Surrogate-model predictions

Within surrogate r2SCAN+rVV10, Pt(111) on TaN-ended Ta2N(10−11) (ε-Fe2N structure) (remark: this method has passed no lab check, and failed one on pairs that react) is found to have an interfacial work of separation of 3.9 J/m2.

Within surrogate r2SCAN+rVV10, Fm-3m LaH2(110) on Pnma SrSnO3(010) (remark: this method failed a lab check: work of separation) is found to have an interfacial work of separation of 2.9 J/m2.

Within surrogate r2SCAN+rVV10, BaMg2As2(0001) [P-3m1] deposited on RbLuS2(10-14) [R-3m] is found to have an interfacial work of separation of 0.7 J/m2.

Within surrogate r2SCAN+rVV10, YSi2(101) [I4_1/amd] deposited on La2O2Te(102) [I4/mmm] (remark: this method failed a lab check: work of separation) is found to have an interfacial work of separation of 1.1 J/m2.

YSi(111) [Cmcm] deposited on CdCl2(0001) [R-3m] was studied in surrogate r2SCAN+rVV10 (remark: this method failed a lab check: work of separation), where its interfacial work of separation equals 0.4 J/m2.

Within surrogate r2SCAN+rVV10, HfRu(110) [Pm-3m] deposited on Nb2AlC(0001) [P6_3/mmc] is found to have an interfacial work of separation of 4.7 J/m2.

Within surrogate r2SCAN+rVV10, La(0001) [P6_3/mmc] deposited on PdSi(101) [Pnma] is found to have an interfacial work of separation of 2.8 J/m2.

ZrGe2(010) [Cmcm] deposited on CeO2(110) [Fm-3m] was studied in surrogate r2SCAN+rVV10 (remark: this method failed a lab check: work of separation), where its interfacial work of separation equals 2.8 J/m2.

I41/amd Zr9S2(001) on P63/mmc Os(0001) was studied in surrogate r2SCAN+rVV10, where its interfacial work of separation equals 4.7 J/m2.

Mo(110) [Im-3m] deposited on Co2MnSi(111) [Fm-3m] was studied in surrogate r2SCAN+rVV10, where its interfacial work of separation equals 4.8 J/m2.

Pb(001) on a ReB2(11−20) substrate was studied in surrogate r2SCAN+rVV10 (remark: this method has passed no lab check, and failed one on pairs that react), where its interfacial work of separation equals 2 J/m2.

Within surrogate r2SCAN+rVV10, Ca(111) [Fm-3m] deposited on MgSiAs2(110) [I-42d] (remark: this method failed a lab check: work of separation) is found to have an interfacial work of separation of 1.8 J/m2.